Estimates, from a fitted model

# ML-estimated forbidden gap [electron-volts]; ML-estimated volume per atom [Å³/atom]; ML-estimated high-frequency dielectric constant; ML-estimated Debye temperature [K]; ML-estimated Young's modulus E [GPa]
KPd1.96Mn0.04O3 is 0.9 16.46 5.4 259 54
La6Ni(SnSe7)2 is 1.2 26.4 7.2 217 62
CeGaS3 is 2.0 22.4 6.1 287 73
Cd3HoP3 is 1.1 22.7 12 274 90
BaTlSbS3 (P2_1/c, monoclinic) is 2.1 28.8 6.7 168 33.6
Y0.19Al0.81N is 4.5 11.41 4.7 702 231
SrCaMgP2 is 2.0 24.9 6.8 370 85
Gd1.96Sm0.04TeO6 is 4.4 13.57 3.8 386 148
K1.88Rb0.12Hg3Sn2S8 is 2.4 27.2 5.3 160 29.7
CaZr4N6 is 2.0 12.71 8 591 292
Se0.06S0.94 is 2.5 25.8 4.9 182 16.0
K2Zn0.92Hg0.08Te2 is 2.7 35.8 4.5 156 22.2
EuInO3 (Pnma) is 3.0 13.20 4.6 408 176
LaTi0.85V0.15O3 is 0.46 12.28 5.2 465 175
RbSbTeO6 is 2.9 15.03 3.3 360 124
SrTiAs0.05N1.95 is 1.5 14.67 7.0 438 143